Estimated by a model fitted to DFT

1. Fm-3m Al(100) on I4/mcm CuAl2(101): surrogate r2SCAN+rVV10 work per unit area to separate the interface into two free surfaces 2 J/m2